Task: estimate the ML-r²SCAN+U result for rhombohedral BaCoF6 (R-3, #148).
Answer: formation energy -2.82 eV per atom

Task: estimate the ML-r²SCAN with hybrid band edges result for amorphous Ti0.7Er0.3O1.85 on Si (remark: a learned potential made the glass; this method failed a lab check; 4f levels left out).
Answer: CBO (barrier for electrons) 0.37 eV

Task: estimate the ML-r²SCAN with hybrid band edges result for an In0.9Si0.1S1.55/GaN gate stack (remark: a learned potential made the glass; this method failed a lab check).
Answer: CBO (barrier for electrons) 0.11 eV

Task: estimate the ML-HSE result for triclinic Cu7MgGe16O40 (P1, #1).
Answer: predicted VBM–CBM gap 3.89 eV

Q: What does ML-r²SCAN+rVV10 with HSE06 band edges give for neodymium incorporated on the mercury sublattice in rhombohedral HgIn4P4S (R3m, #160) (remark: further charges may be stable; 4f levels left out)?
A: The (+/0) level relative to the valence band maximum is 1.16 eV.

Task: estimate the ML-r²SCAN result for a (331)-oriented surface of cubic FeIrAs (F-43m, #216).
Answer: work function φ 4.70 eV

Task: estimate the ML-r²SCAN result for a neutral vacancy on the fluorine sublattice in monoclinic HgF2 (C2/c, #15) (F-rich).
Answer: ΔEf 2.82 eV

Q: What does ML-r²SCAN with HSE06 band edges give for interstitial H in KCaF3 (Pnma) (in the growth that favours it most) (remark: further charges may be stable)?
A: The formation energy (EF = Eg/2) is 1.17 eV.

Task: estimate the ML-r²SCAN result for amorphous In57Ge23W20 (remark: a learned potential made the glass).
Answer: zero-frequency dielectric constant 23.7

Q: What does ML-r²SCAN give for trigonal Li2ThN2 (P-3m1, #164)?
A: The optical dielectric constant is 6.12.

Q: What does ML-r²SCAN+rVV10 give for MgRe3·6H2O (P2/c)?
A: The effective mass (holes) is 9.7 m_0.

Q: What does ML-r²SCAN give for amorphous Al43Si26Ca19Y12 oxide (remark: a learned potential made the glass)?
A: The zero-frequency dielectric constant is 8.9.

Q: What does ML-r²SCAN+rVV10 give for the Pt(100)–ML TiS3 interface?
A: The unrelaxed work of separation W_sep is 2.16 J/m^2.

Q: What does ML-r²SCAN+rVV10 give for Tl(0001) on ThO2(110) (fluorite structure) (remark: this method failed a lab check)?
A: The reversible work per unit area to separate the interface into two free surfaces is 0.66 J/m^2.

Task: estimate the ML-r²SCAN+rVV10 result for the Pb(100)–ML MoSSe (Se side down) interface.
Answer: unrelaxed work of separation W_sep 0.38 J/m^2

Task: estimate the ML-r²SCAN+rVV10 result for a (001)-oriented surface of monoclinic BiInSe3 (P21/m, #11).
Answer: ionization potential 6.07 eV

Q: What does ML-r²SCAN+rVV10 give for the (11-20) surface of GeNF (R3m)?
A: The ionization potential is 7.68 eV.

Q: What does ML-r²SCAN give for monoclinic Ni7Pt4Ge (Cm, #8)?
A: The predicted VBM–CBM gap is 0.00 eV.

Task: estimate the ML-r²SCAN result for Be3Ir on amorphous Al2O3 (remark: a learned potential made the glass; this method failed a lab check).
Answer: metal gate effective work function 3.73 eV

Q: What does ML-HSE06 + spin-orbit coupling give for the In0.5625Al0.4375As0.3125Sb0.6875–AlxGa1−xAs (x = 0.6875) heterointerface, (001) orientation, at the in-plane lattice constant of GaAs (remark: this method failed a lab check)?
A: The valence band offset (In0.5625Al0.4375As0.3125Sb0.6875 relative to Al0.6875Ga0.3125As) is 1.27 eV.

Q: What does ML-r²SCAN give for the ZnO(10-10)–Ni2In interface?
A: The interfacial energy per unit area (γ_int) is 0.69 J/m^2.

Q: What does ML-HSE give for monoclinic RbGd(SO4)2 (Pm, #6)?
A: The predicted VBM–CBM gap is 7.20 eV.

Q: What does ML-r²SCAN+U give for monoclinic K2Ti3O7 (P21/m, #11)?
A: The conduction-band effective mass is 4.6 m_0.

Task: estimate the ML-r²SCAN+rVV10 with HSE06 band edges result for an InGaN2(110) [wurtzite (10-10)]/P(010) junction.
Answer: valence band offset (InGaN2 relative to P) -1.55 eV